Estimates, from a fitted model

For each compound: ML-estimated θ_D [K]; ML-estimated formation energy [eV/at.]; ML-estimated shear modulus μ [GPa]; ML-estimated thermal conductivity κ [W/(m K)]; ML-estimated bulk modulus [GPa]
RbS2: 168 -0.8 6.8 0.88 14.1
SrAsRu: 258 -0.73 35.8 12.9 63
FeSnAg2Se4: 179 -0.31 14.7 0.72 48.0
LuAlGa5: 283 -0.33 36.9 30.8 74
Li2Fe3B: 429 -0.08 45.3 13.7 89
SrAsNi: 271 -0.9 32.8 16.0 70
La2RuPdO7: 362 -2.4 55 2.35 143
LuPPt: 250 -1.3 56 12.5 147
AsLuAg4: 192 -0.35 28.8 15.4 86
SbPt2: 201 -0.36 38.3 14.3 178
EuNaNi: 169 -0.10 11.0 13.9 22.6
LuIr3B2: 381 -0.65 133 14.9 277
Mg0.75Lu0.25Ta: 260 0.05 49.3 22.1 97
NdNi0.36Pd0.36Bi2.14: 179 -0.71 27.5 8.3 74
Ti3Co4SbRh: 367 -0.51 69 7.8 177
Cu0.05As1.9S0.25Te2.65: 182 -0.06 17.8 0.86 32.2
V0.64Ti0.36 [Im-3m]: 298 -0.03 32.3 15.7 134
Lu6Fe0.97Co0.03Sb2: 208 -0.64 37.8 2.98 71
MgGa8O13: 560 -2.4 78 7.7 191
SrPd13: 272 -0.12 48.3 39.2 164
TaSeAs: 295 -0.66 63 5.7 122
CoP0.64As2.36: 440 -0.29 97 12.3 134
Si2CuO5 [P-1]: 473 -2.6 38.0 6.4 65
YVSi: 376 -0.66 58 7.0 98